Values estimated by a neural network for known or invented materials

ML-DFT (r2SCAN) run on Ru3Lu on top of ZrO2, interfacial oxygen 4.5 nm⁻² (remark: a learned potential made the glass) finished: unrelaxed work of separation = 3.94 J/m²
ML-DFT (r2SCAN) run on PdW on amorphous ZrO2 (remark: a learned potential made the glass) finished: unrelaxed work of separation = 1.67 J/m²
ML-DFT (r2SCAN) run on crystalline Zr3TiN4 on top of HfO2 (remark: a learned potential made the glass) finished: unrelaxed work of separation = 2.15 J/m²
ML-DFT (r2SCAN) run on crystalline Ta3YN4 on amorphous HfO2 with 4.5 O/nm² between them (remark: a learned potential made the glass) finished: unrelaxed work of separation = 4.55 J/m²
ML-DFT (r2SCAN) run on MoTa on amorphous HfO2 with 4.5 O/nm² between them (remark: a learned potential made the glass) finished: unrelaxed work of separation = 3.19 J/m²
ML-DFT (r2SCAN) run on Co3Nb on amorphous Al2O3 (remark: a learned potential made the glass) finished: unrelaxed work of separation = 2.09 J/m²
ML-DFT (r2SCAN) run on largely disordered Y3Mg on top of Al2O3, interfacial oxygen 7 nm⁻² (remark: a learned potential made the glass) finished: unrelaxed work of separation = 3.07 J/m²
ML-DFT (r2SCAN) run on MnZn on top of ZrO2 (remark: a learned potential made the glass) finished: unrelaxed work of separation = 1.05 J/m²
ML-DFT (r2SCAN) run on LuTa on top of HfO2, interfacial oxygen 7 nm⁻² (remark: a learned potential made the glass) finished: unrelaxed work of separation = 3.60 J/m²
ML-DFT (r2SCAN) run on crystalline MoTa on top of HfSiO4, interfacial oxygen 7 nm⁻² (remark: a learned potential made the glass) finished: unrelaxed work of separation = 1.35 J/m²
ML-DFT (r2SCAN) run on Pt3Sb on top of Al2O3 (remark: a learned potential made the glass) finished: unrelaxed work of separation = 0.45 J/m²
ML-DFT (r2SCAN) run on Ta3Co on top of ZrO2, interfacial oxygen 7 nm⁻² (remark: a learned potential made the glass) finished: unrelaxed work of separation = 3.05 J/m²